Surrogate-model predictions

| compound | functional | remark | work of separation [J/m²] |
|---|---|---|---|
| P63/mmc Mg(0001) on P213 PtAl(111) | estimated r2SCAN+rVV10 | - | 2.8 |
| tetragonal VNi₃ (001) on columbite-type MgNb₂O₆ (010) | estimated r2SCAN+rVV10 | this method failed a lab check: work of separation | 2.7 |